Source of all values: a machine-learned model estimating the named method's output, not calculations or measurements. Some random noise has been added.

Method: ML-HSE06; property: pair binding energy for neutral pair from neutral constituents (positive means attraction); structure: a vacancy of Si next to In on Si's site in zinc-blende SiGe (F-43m, an ordered alloy); value: about 1.8 eV.
The value we adopt for the ML-r2SCAN impurity-modified work of separation of a film of Ru(0001) on MgO(001) (rock salt structure) with 13.6 atoms/nm² of H at the interface (remark: not checked against measurements) is 0.2 J m-2.
With exchange and correlation described by ML-r2SCAN, the work of separation (relaxed separated slabs minus the joined interface, per unit area, with the impurity on its preferred side) for CoAl(110) bonded to WSi-terminated W₅Si₃(110) (W5Si3 structure) with Si at 0.29 monolayer coverage in between (remark: not checked against measurements) is 2.5 J m-2.
Density functional theory with ML-HSE06 puts the binding energy (neutral defects, energy cost of separating the pair) for O on N's site next to Zr on B's site in h-BN (P63/mmc) at about 2.2 eV.
For a system consisting of Cu(111) on RuO₂(100) (rutile structure) with Cl at a dose of 8.1e14 cm^-2 trapped beneath the film (remark: this method has passed no lab check, and failed one on pairs that react), the ML-r2SCAN+rVV10 relaxed work of separation (impurity left on the energetically preferred surface) is 0.2 J m-2.
If ML-r2SCAN is used for the Cr(110)/YOF(0001) (rhombohedral oxyfluoride structure) interface after the addition of 1.2e15 atoms/cm² of Cl (remark: not checked against measurements), the resulting relaxed film-substrate work of separation is about 0.0 J m-2.
In the ML-HSE06 description of the Cr_i defect held at the dopant-decorated vacancy Be2V in diamond cubic Si (Fd-3m), the trap binding energy (last interstitial only, all species neutral, positive if trapped) is about 2.3 eV.
If ML-HSE06 is used for the Te–B complex (TeP–BGa) in 3C-gallium(III) phosphide, the resulting Eb (positive = bound) for neutral pair from neutral constituents is about 0.77 eV.
According to ML-HSE06, the binding energy of the complex (energy cost of separating the pair) for neutral defects for a Na substitutional on Mo complexed with a vanadium substitutional on Mo in 2H-molybdenum disulfide equals 0.5 eV.
If ML-r2SCAN is used for W on Si(111) with a single Ta interstitial at the interface (remark: an idealized interface), the resulting dopant segregation energy is -2.55 eV.
In the ML-r2SCAN description of the Co_i defect at the SiGe(110) face beneath a layer of YGe (remark: an idealized interface), the dopant segregation energy is -1.3 eV.
Within the ML-r2SCAN approximation, the interface segregation energy for an interstitial O atom at an interface site in the Ni₂B/Ge(111) stack (remark: an idealized interface) takes the value 0.0 eV.
We consider the CaAl₂/Si(100) heterointerface hosting Sb occupying one Si site (remark: an idealized interface), for which the ML-r2SCAN bulk-to-interface segregation energy is -1.3 eV.
Using ML-r2SCAN, we find that the solute segregation energy (energy with the dopant at its preferred interface site less that with it in the semiconductor) for Ge at a site normally held by Si in the interfacial region of Cd/Si(110) (remark: an idealized interface) is about -0.2 eV.
System: Zn on a host lattice site at the interface between Re and Si(110) (remark: an idealized interface); functional: ML-r2SCAN; segregation energy per dopant atom: -2.75 eV.
